Task: estimate the ML-r2SCAN result for Mn3Ni7MoIr2 [Pmmn].
Answer: shear modulus 98 GPa

Q: What does ML-r2SCAN give for F6 Mg1 Sn1 Zn1 [P312, trigonal]?
A: The shear modulus is 24.1 GPa.

Q: What does ML-r2SCAN give for B6 Ba2 O12 Pb1 [R3̄c, rhombohedral]?
A: The shear modulus is 16.5 GPa.

Task: estimate the ML-r2SCAN+rVV10 result for Fe1 Gd1 Pd4 Te6 [Pnma, orthorhombic].
Answer: shear modulus 20.6 GPa

Q: What does ML-r2SCAN+rVV10 give for SrY2I2 [R-3m]?
A: The shear modulus is 15.3 GPa.

Task: estimate the ML-r2SCAN result for Ga6 Hf1 Zn1 [P4/mmm, tetragonal].
Answer: shear modulus 27.5 GPa

Task: estimate the ML-r2SCAN+U result for Fe1 Mo3 Nb1 O16 Y2 [Cmce, orthorhombic].
Answer: shear modulus 35.5 GPa

Q: What does ML-r2SCAN give for InGa9Ni9Rh [Cmme]?
A: The shear modulus is 57 GPa.

Q: What does ML-r2SCAN give for Cr4 Ga1 In1 N2 [P6̄m2, hexagonal]?
A: The shear modulus is 89 GPa.

Q: What does ML-r2SCAN give for Cd1 Mg1 N2 P2 Zr2 [P1̄, triclinic]?
A: The shear modulus is 54 GPa.

Task: estimate the ML-r2SCAN result for As2 P1 Ru3 [Pnma, orthorhombic].
Answer: shear modulus 94 GPa

Q: What does ML-r2SCAN give for Ir1 Ni3 O12 W2 Zr2 [P6/mmm, hexagonal]?
A: The shear modulus is 85 GPa.

Q: What does ML-r2SCAN give for Sc6Cu2Sn [Immm]?
A: The shear modulus is 39.5 GPa.

Q: What does ML-r2SCAN+rVV10 give for Hf7 In9 S29 Te2 [Cm, monoclinic]?
A: The shear modulus is 18.7 GPa.

Q: What does ML-r2SCAN give for In4 Mg2 Pd3 Sn3 Zr4 [R3̄m, rhombohedral]?
A: The shear modulus is 44.7 GPa.

Q: What does ML-r2SCAN give for CaGa2O4 [Pnma]?
A: The shear modulus is 99 GPa.